Surrogate-model predictions

{"compound": "m-hafnia", "system": "Fe_i–Sc_Hf center", "method": "ML-HSE06", "binding energy E_b (positive means attraction) for Sc_Hf⁻ + Fe_i²⁺ ⇌ (Sc_Hf–Fe_i)⁺ [eV]": 0.86}
{"compound": "β-gallium(III) oxide", "space_group": "C2/m", "system": "Be_i–Lu_Ga center", "method": "ML-predicted HSE06", "binding energy E_b (positive means attraction) for neutral pair from neutral constituents [eV]": 0.24}
{"compound": "beta-silicon nitride", "system": "Mn_i–O_N center", "method": "estimated HSE06", "binding energy E_b (positive means attraction) for neutral pair from neutral constituents [eV]": 1.59}
{"compound": "4H-silicon carbide", "system": "Mn_i–Ga_C center", "method": "ML-predicted HSE06", "binding energy E_b (positive means attraction) for E_F at the CBM [eV]": 0.4}